Surrogate-model predictions

Q: What does estimated hybrid DFT (HSE06) give for O on In's site next to Sn on Zn's site in InGaZnO4 (space group P2/m) (an ordered alloy) (remark: shallow levels aren't counted)?
A: The transition level above valence band (0/-1) is 2.97 eV.

Q: What does surrogate DFT (r2SCAN) give for interstitial molybdenum diffusion in zinc(II) selenide (ZnSe) (+1 charge state)?
A: The migration barrier is 0.89 eV.

Task: estimate the estimated hybrid DFT (HSE06) result for the N<sub>i</sub>–Na<sub>i</sub> complex in monoclinic hafnium dioxide.
Answer: binding energy (positive if they attract) (N_i(+2) + Na_i(+1) → N_i–Na_i(+3)) -0.17 eV

Q: What does surrogate hybrid DFT (HSE06) give for S on Si's site next to Sn on Ge's site in zinc-blende SiGe (space group F-43m) (an ordered alloy)?
A: The binding energy (positive if they attract) (between neutral defects) is 0.32 eV.

Q: What does surrogate hybrid DFT (HSE06) give for the Y<sub>Sc</sub>–Sc<sub>i</sub> complex in cubic scandium(III) oxide?
A: The binding energy (positive if they attract) (Y_Sc(0) + Sc_i(+3) → Y_Sc–Sc_i(+3)) is 0.26 eV.

Task: estimate the estimated hybrid DFT (HSE06) result for P on O's site next to Zr on In's site in bixbyite In2O3 (space group Ia-3).
Answer: binding energy (positive if they attract) (P_O(+5) + Zr_In(+1) → P_O–Zr_In(+6)) -1.54 eV

Q: What does ML-hybrid DFT (HSE06) give for the I<sub>P</sub>–In<sub>Ga</sub> complex in gallium(III) phosphide (GaP)?
A: The binding energy (positive if they attract) (I_P(+2) + In_Ga(0) → I_P–In_Ga(+2)) is 0.01 eV.

Q: What does surrogate hybrid DFT (HSE06) give for Hf on B's site next to Si on B's site in BN (space group F-43m) (remark: shallow levels aren't counted)?
A: The transition level below conduction band (+1/0) is 1.49 eV.

Task: estimate the ML-hybrid DFT (HSE06) result for the Zn<sub>Si</sub>–Mn<sub>i</sub> complex in elemental silicon (Si).
Answer: binding energy (positive if they attract) (between neutral defects) 2.65 eV

Q: What does estimated hybrid DFT (HSE06) give for Ca on Ga's site next to interstitial N in beta-Ga2O3 (space group C2/m)?
A: The binding energy (positive if they attract) (Ca_Ga(-1) + N_i(+1) → Ca_Ga–N_i(0)) is 0.75 eV.

Task: estimate the ML-DFT (r2SCAN) result for diffusion of zinc-site niobium via zinc vacancies in zinc(II) oxide (ZnO) (-1 charge state).
Answer: migration barrier 1.51 eV

Task: estimate the ML-predicted hybrid DFT (HSE06) result for the In<sub>Hf</sub>–S<sub>O</sub> complex in zircon-type hafnium orthosilicate.
Answer: binding energy (positive if they attract) (In_Hf(+1) + S_O(+4) → In_Hf–S_O(+5)) 1.59 eV

Task: estimate the surrogate hybrid DFT (HSE06) result for B on C's site next to interstitial N in 4H-SiC (space group P63mc) (remark: shallow levels aren't counted).
Answer: transition level above valence band (0/-1) 2.34 eV

Q: What does surrogate hybrid DFT (HSE06) give for Ga on O's site next to S on O's site in alpha-quartz SiO2 (space group P3221) (remark: shallow levels aren't counted)?
A: The transition level above valence band (+1/0) is 3.82 eV.

Q: What does ML-predicted hybrid DFT (HSE06) give for the Al<sub>Zr</sub>–K<sub>i</sub> complex in m-zirconium oxide?
A: The binding energy (positive if they attract) (between neutral defects) is 5.21 eV.

Q: What does ML-hybrid DFT (HSE06) give for the Te<sub>N</sub>–C<sub>i</sub> complex in beta-trisilicon tetranitride (remark: shallow levels aren't counted)?
A: The transition level above valence band (+1/0) is 2.81 eV.